Estimates, from a fitted model

For each compound: ML-estimated volume per atom [Å³]; ML-estimated total thermal conductivity [W/(m K)]
Ge3O15Pb4SZn2 (P21), 14.7, 1.00
GdAu$_{2}$Ge$_{2}$, 19.4, 18.4
CaZnBi$_{2}$, 28, 17.7
AgZr$_{1.23}$Mn$_{0.77}$S$_{4}$, 21, 1.09
EuMn$_{4}$Al$_{2}$CrGa$_{3}$, 16.3, 5.01
LiCaAlO$_{3}$, 11.8, 4.12
K0.8H0.2NaPrNbO5, 14.7, 1.31
Sr6Sm2Ti4O17, 13.4, 2.17
Y$_{3}$GaS$_{5}$O, 20, 1.97
Ba$_{2.25}$Sr$_{0.75}$B$_{10}$I$_{2}$O$_{17}$, 14.1, 2.41
H$_{3}$FeC$_{3}$N$_{2}$Cl$_{2}$, 14.2, 2.56
CsBaFeS0.3O2.7, 21, 1.20
Ba3Be4Au3O9F5, 13.8, 2.75
Ba$_{3}$Re$_{2}$TeO$_{9}$, 16.2, 1.50
LiNbNiO4, 10.6, 2.64
Ca$_{0.9981}$La$_{0.0019}$TiO$_{3}$, 11.2, 3.96
Sr$_{3}$YbMn$_{4}$O$_{12}$, 11.5, 2.55
CsGaCdS$_{3}$, 28, 1.03
Li$_{2}$P$_{6}$O$_{15}$, 12.2, 2.80
Ca$_{2}$MnCuSeS$_{3}$, 20, 1.29
Hg$_{3}$GeB$_{2}$H$_{6}$S$_{4}$N, 16.3, 0.86
Yb$_{8}$Si$_{3}$Sb$_{5}$, 27, 1.35
CeCr$_{2}$Ge$_{2}$C, 15.1, 7.3
CsY$_{3}$S$_{5}$, 27, 1.60
SrCaSn$_{3}$, 31, 8.4
Sn0.83Co0.17O2, 11.4, 14.8
MnNbFeSbS$_{3}$, 18.9, 1.69
TlH2C6Br3O7 (P21/c), 15.8, 1.34
KMgV$_{3}$O$_{9}$, 14.8, 2.26
Na$_{2}$Mn$_{2}$H$_{4}$Ge$_{4}$O$_{15}$, 11.2, 1.91
Sm$_{2}$Er$_{2}$HgS$_{7}$, 23, 0.93
YGaSi4Ag2O12, 13.1, 1.61